Surrogate-model predictions

ML-r2SCAN+rVV10 predicts that Fm-3m NiO(100) on C2/m HgCdO2(11-1) has a work of separation of 1.1 J/m².
ML-r2SCAN+rVV10 gives lanthanum oxychloride (001) (P4/nmm) with a chromium monoboride (111) (Cmcm) overlayer (remark: this method failed a lab check: work of separation) a work of separation of 0.47 J/m².
ML-r2SCAN+rVV10 gives strontium nitride iodide (0001) (R-3m) with an YGe<sub>3</sub>(010) (Cmcm) overlayer (remark: this method failed a lab check: work of separation) a work of separation of 0.55 J/m².
ML-r2SCAN+rVV10 gives Pm-3m FeNi3(110) on P4/mmm CuAu(110) a work of separation of 3.22 J/m².
ML-r2SCAN+rVV10 gives cobalt digermanide (110) (Cmce) with a LuMg(100) (Pm-3m) overlayer a work of separation of 3.72 J/m².
ML-r2SCAN+rVV10 gives hafnium(0001) (P6<sub>3</sub>/mmc) with a molybdenum dioxide (010) (P2<sub>1</sub>/c) overlayer a work of separation of 4.26 J/m².
ML-r2SCAN+rVV10 gives calcium(111)/divanadium carbide (110) (remark: this method has passed no lab check, and failed one on pairs that react) a work of separation of 2.27 J/m².
ML-r2SCAN+rVV10 gives copper dialuminide (211) (I4/mcm) with a strontium(0001) (P6<sub>3</sub>/mmc) overlayer a work of separation of 1.84 J/m².
ML-r2SCAN+rVV10 gives P63/mmc Ta3AlC2(0001) on Fm-3m Ir(111) a work of separation of 6.44 J/m².
ML-r2SCAN+rVV10 predicts that SrGa<sub>2</sub>Te<sub>4</sub>(110) (Cccm) with a copper(111) (Fm-3m) overlayer (remark: this method failed a lab check: work of separation) has a work of separation of 1.41 J/m².
ML-r2SCAN+rVV10 gives cobalt disilicide (111) (Fm-3m) with an indium monotelluride (111) (Fm-3m) overlayer a work of separation of 1.32 J/m².
ML-r2SCAN+rVV10 predicts that cuprous oxide (110) (Pn-3m) with a palladium diselenide (001) (Pbca) overlayer has a work of separation of 1.04 J/m².
ML-r2SCAN+rVV10 predicts that gallium antimonide (110) (F-43m) with a pentamolybdenum trisilicide (101) (I4/mcm) overlayer (remark: this method failed a lab check: work of separation) has a work of separation of 2.17 J/m².
ML-r2SCAN+rVV10 gives ruthenium aluminide (100) (Pm-3m) with a Sr<sub>3</sub>SnO(100) (Pm-3m) overlayer a work of separation of 2.86 J/m².
ML-r2SCAN+rVV10 gives Im-3m Nb(111) on P-6m2 TaN(10-11) a work of separation of 4.57 J/m².
ML-r2SCAN+rVV10 predicts that zinc metagermanate (0001) (R-3) with a lithium oxide (111) (Fm-3m) overlayer has a work of separation of 1.13 J/m².